Machine-learning estimates, not calculations

estimated r2SCAN+rVV10 gives P6/mmm ThNi2(10-11) on Immm V3B4(112) a work of separation of 3.8 J m-2. estimated r2SCAN+rVV10 gives F-43m GaN(111)B on Fm-3m Rb2Se(111) a work of separation of 1.2 J m-2. estimated r2SCAN+rVV10 gives ZrW2(110) with a ScAs(100) overlayer a work of separation of 2.7 J m-2. estimated r2SCAN+rVV10 gives hexagonal MoTe2(0001) with a TlAgTe(100) overlayer a work of separation of 0.3 J m-2. estimated r2SCAN+rVV10 predicts that Li(110) with a Ti3AlN(100) overlayer has a work of separation of 1.7 J m-2. estimated r2SCAN+rVV10 predicts that SrBi2O4(100) with a KBr(100) overlayer has a work of separation of 0.2 J m-2. estimated r2SCAN+rVV10 gives Mo3Te4(10-11) with a Mo3Ge(100) overlayer a work of separation of 2.2 J m-2. estimated r2SCAN+rVV10 predicts that TbHg(111) with a LaMg3(111) overlayer has a work of separation of 2.6 J m-2. estimated r2SCAN+rVV10 predicts that IrO2(101) with a MgAu(110) overlayer has a work of separation of 2.6 J m-2. estimated r2SCAN+rVV10 predicts that Pm-3m ScPd3(111) on P3121 GaAsO4(0001) (remark: this method failed a lab check: work of separation) has a work of separation of 2 J m-2. estimated r2SCAN+rVV10 predicts that GaP(100) with a RuS2(100) overlayer has a work of separation of 1.5 J m-2. estimated r2SCAN+rVV10 gives Ta3N5(001) with a Ru5Si3(010) overlayer (remark: this method failed a lab check: work of separation) a work of separation of 2.7 J m-2.